ML-r²SCAN gives Mo3Ge deposited on c-BN(001) an interface energy E_int of 4.2 J m⁻².